| Compound | Symmetry | System | Theory | Remark | Result |
|---|---|---|---|---|---|
| Ti2CCl2–1L-h-BN interface | - | - | ML-r2SCAN+rVV10 | - | unrelaxed work of separation W_sep 0.26 J/m^2 |
| Pm-3m BaSnO3(100) on F-43m LiAlGe(100) | - | - | ML-r2SCAN+rVV10 with HSE06 band edges | - | valence-band offset (film minus the substrate) -3.37 eV |
| Zr2Mo3Cr | R-3m | - | ML-DFT-r2SCAN | - | shear modulus 63 GPa |
| I41/amd In2S3(001) on P63/mmc WS2(0001) | - | - | ML-r2SCAN+rVV10 with HSE06 band edges | - | valence-band offset (film minus the substrate) -0.98 eV |
| BaCa2SiGe2Cl12F6 | P-1 | at 300 K | ML-DFT-r2SCAN | - | κL (isotopically pure) 0.54 W/(m K) |
| a-WPZrOx (W:P:Zr = 43:39:18) | - | - | ML-r2SCAN+rVV10 | a learned potential made the glass | density 4.35 g/cm³ |
| LaAl0.75Sc0.25O3/SrTi0.25Ge0.75O3 heterojunction grown on LaScO3(001) | - | - | an ML model of a dielectric-dependent hybrid + SOC | this method failed a lab check | conduction-band offset (second layer minus the first layer) -1.98 eV |
| (111) HCdClBr2 surface | P4/mmm | - | ML-DFT-r2SCAN | - | specific surface energy 0.07 J/m^2 |